# Surrogate-model predictions for real and hypothetical materials (not simulated directly)

[ML-r2SCAN] tin in No. 141, Bi at infinite dilution: enthalpy of solution from the pure element = 0.23 eV